Estimates, from a fitted model

# ML-estimated lattice constant a [angstroms]; ML-estimated volume per atom [Å³]; ML-estimated thermal conductivity [W/m·K]
SrTaCu2O6 (Fm-3m): 5.46, 11.43, 2.72
TlIF6 (Pa-3): 9.0, 17.58, 0.54
Te0.87P0.13Sn2 (P63/mmc): 7.1, 29.6, 4.47
Ce3ErSb5 (P6_3/mcm): 10.6, 28.6, 2.22
K5Ga3F14 (P4/mnc): 5.68, 14.63, 2.54
Ti0.91Hf0.09B2 (P6/mmm): 3.10, 8.73, 98
LaCu3Ru2 (P6/mmm): 5.09, 16.10, 19.8
Mn4Co3Si3SO12 (P-43n): 8.5, 12.53, 2.71
Tm2SnGe2 (P4/mbm): 6.6, 22.0, 12.3
Ag2SrNi(VO4)2 (P-3m1): 6.17, 12.97, 1.26
Sb3Ag (Fm-3m): 7.5, 26.6, 16.1
LaZnLiP2 (P-3m1): 4.20, 20.1, 3.18
ZnAg0.965Zr0.005Sb0.9306Bi0.0594 (I-4c2): 8.3, 21.3, 4.94
MgOsYb4 (F-43m): 12.0, 27.7, 1.15
Ti0.97Zn0.03As (P63/mmc): 3.67, 17.59, 10.5
SiTi3 (I-4): 6.7, 15.98, 7.1
Ce2Ir2Pb (P4/mbm): 7.9, 23.0, 7.2
KBaF3 (Pm-3m): 4.78, 20.5, 2.31
YLi0.7In3.3Si (P6/mmm): 6.24, 22.6, 15.1
Cu3Pb2O2 (R-3m): 6.3, 16.59, 3.23
LiAl0.43Co0.57O2 (R-3m): 2.98, 8.19, 6.7
CdSc2S1.1Se2.9 (Fd-3m): 10.9, 24.1, 2.43
SrGe2As2O (P4/mmm): 5.32, 22.1, 2.37
CoH2C4N2O2 (P4_2/mmc): 8.3, 13.80, 4.05